ZnRuBr$_{6}$ in R$\bar{3}$ / ML-r²SCAN+U shifted to the HSE06 gap / n(589 nm) 2.46
Ge$_{5}$H$_{5}$N$_{5}$O$_{2}$ in P$\bar{1}$ / ML-r²SCAN+SOC / VB spin-splitting coefficient α 0.0000 eV Å
Sr$_{2}$Rh$_{4}$GaSb$_{3}$ in P$\bar{4}$m2 / ML-r2SCAN / L* (CIELAB colour) 76.9
Nb6Al3BiW15 in R-3m / ML-r2SCAN / Debye temperature from the first moment of the phonon density of states 341 K
NaCu(SO$_{4}$)(OH) in P$\bar{1}$ / ML-r²SCAN+rVV10 / energy separation to the next conduction band of the same spin 0.49 eV
LaNiP in P63/mmc / ML-r2SCAN / elastic constant C$_{33}$ 160 GPa
SrGaMo$_{4}$P$_{3}$O$_{18}$ in P6$_{3}$/mmc / ML-r2SCAN / Curie-Weiss temperature θ$_{CW}$ -103 K
Al5ZrO4 in R-3m / ML-r2SCAN / crystal density 3.73 g/cm3
Zr$_{2}$BaO$_{5}$ in Pnma / ML-r²SCAN+rVV10 / predicted direct band gap 4.11 eV
ThMoB$_{2}$ in Pnma / ML-r2SCAN / atomic volume 14.3 Å3/atom
TlCuP$_{3}$O$_{9}$ in Pbcm / ML-r2SCAN / hole eff. mass (c direction) 9.5 m_0
Ba$_{3}$W$_{2}$O$_{9}$ in R$\bar{3}$c, point defect $\mathrm{N_{O}}$, in the growth regime where the defect forms most readily / ML-r²SCAN with HSE06 band edges (remark: further charges may be stable) / formation energy E$_{f}$ of the defect with charge +1 for a Fermi level at the top of the valence band 0.77 eV
La4ZrIr in P4/mmm / ML-r2SCAN / lowest volume plasmon energy E$_{p}$ 10.9 eV
I4/mmm WSi2(101) on Pm-3m HfRu(111), fit 4 / ML-r²SCAN+rVV10 / ΔΦ (film relative to the substrate) 0.97 eV
YCu$_{3}$V$_{4}$O$_{12}$ in C2/m / ML-r²SCAN+U / maximum local moment m$_{max}$ 1.05 μ_B
DyAu2In in #225 / ML-r2SCAN / transverse speed of sound 1.32 km s⁻¹